Values estimated by a neural network.

crystal; space group; functional; birefringence at 589 nm
alpha-Na₃UO₄; -; ML-r2SCAN+U shifted to the HSE06 gap; 0.134
Ca2Bi2O2Te3; C2/m; ML-r2SCAN shifted to the HSE06 gap + spin-orbit coupling; 1.66
BiAl₂F₉; C2, #5; ML-r2SCAN+U shifted to the HSE06 gap; 0.0119
BaSrTiSe4; P21/m; ML-r2SCAN+rVV10 shifted to the HSE06 gap; 0.102
C₄H₆N₂O₇SSr; P1̄, #2; ML-r2SCAN+rVV10 shifted to the HSE06 gap; 0.32
YbInP₂O₈; I4̄m2, #119; ML-r2SCAN shifted to the HSE06 gap; 0.079
Rb₂NaVI₆; C2/m, #12; ML-r2SCAN+U+rVV10 shifted to the HSE06 gap; 0.128
Rb₂SrThS₄; P2/m, #10; ML-r2SCAN+rVV10 shifted to the HSE06 gap; 0.115